Machine-learning estimates, not calculations

Q: What does estimated HSE give for the P-Ag pair (PHf–AgZr) in monoclinic ordered Hf$_{0.5}$Zr$_{0.5}$O$_2$ [Pc, #7] (ordered mixed crystal) (remark: shallow levels aren't counted)?
A: The double acceptor level (-/2-) below E$_c$ is 3.87 eV.

Task: estimate the ML-estimated HSE result for the Cl-C pair (Cl$_{\mathrm{i}}$–C$_{\mathrm{Zr}}$) in monoclinic O$_2$Zr [P2$_1$/c, #14] (remark: shallow levels aren't counted).
Answer: transition level (-/3-) below E$_c$ 0.84 eV

Task: estimate the ML-predicted HSE result for the Na-vacancy pair (Na$_{\mathrm{i}}$–Vac$_{\mathrm{C}}$) in zinc-blende CSi (remark: shallow levels aren't counted).
Answer: double donor level (2+/+) below E$_c$ 1.01 eV

Q: What does surrogate HSE give for the C-B pair (C$_{\mathrm{i}}$–B$_{\mathrm{Ga}}$) in beta-Ga$_2$O$_3$ [C2/m, #12] (remark: shallow levels aren't counted)?
A: The triple donor level (3+/2+) below E$_c$ is 3.81 eV.